Predictions of a model fitted to DFT for real and hypothetical materials (not calculations)

With ML-r2SCAN, we obtain for the (112) surface of Nb2Ni2Rh in P4/mbm a work function Φ of 4.3 eV.

Calculations on K2InGaSn4 in P21 with ML-r2SCAN+rVV10 (remark: without LO-TO splitting) yield a highest phonon wavenumber at q = 0 (without LO–TO splitting) of 215 cm⁻¹.

With ML-DD-RSH-CAM, we obtain for the P vacancy (V_P) in magnesium germanium diphosphide (MgGeP2) in I-42d (remark: further charges may be stable) an E(+1/0) - E_VBM of 0.8 eV.

Calculations on a cubic Ir (100) contact on hexagonal AlN (10-10) with ML-r2SCAN+rVV10 with HSE06 band edges (remark: this method failed a lab check) yield an n-type Schottky barrier of 3.4 eV.

Calculations on Ba in Rh at 550 K with ML-r2SCAN yield a GB segregation free energy of -2.2 eV.

With ML-r2SCAN, we obtain for Sr2PtRh10 in I4/mmm a predicted electronic band gap of 0.0 eV.

With ML-r2SCAN with HSE06 band edges, we obtain for AlSb (001) covered by Ti2Ga (remark: this method failed a lab check) an n-type Schottky barrier of 1.0 eV.

Calculations on amorphous Ga10Ge5Te85 with an ML model of a learned potential yield a density (d) of 5.6 g/cm^3.

With an ML model of a dielectric-dependent hybrid + SOC, we obtain for a BiScO3/CaSnO3 heterostructure, (001) orientation, at the in-plane lattice constant of GdScO3 (remark: this method failed a lab check) a valence band lineup (BiScO3 measured from CaSnO3) of 1.6 eV.

With an ML model of a learned potential, we obtain for amorphous Si14Ga5S81 a density (d) of 1.9 g/cm^3.

With ML-r2SCAN, we obtain for a dilute Cr impurity in palladium (Pd) in Fm-3m a solution energy referenced to the solute's elemental chemical potential of -0.7 eV.

With ML-r2SCAN, we obtain for CdZnO2 in P3m1 a m_h* of 1.8 m_e.

With an ML model of a dielectric-dependent hybrid + SOC, we obtain for a LaGa0.75Sc0.25O3/K0.5Ag0.5NbO3 heterostructure, (001) orientation, at the in-plane lattice constant of K0.5Ag0.5NbO3 (remark: this method failed a lab check) a conduction band lineup (K0.5Ag0.5NbO3 measured from LaGa0.75Sc0.25O3) of -3.4 eV.

Calculations on a HfBN2(1 1 1) slab in P4/mmm with ML-r2SCAN yield a work function Φ of 3.2 eV.

With ML-r2SCAN with HSE06 band edges, we obtain for Si (001) covered by W2B (remark: this method failed a lab check) an n-type Schottky barrier of 0.5 eV.

Calculations on Ba2TiIrO6 in Fm-3m with ML-PBEsol yield a shear modulus of 97 GPa.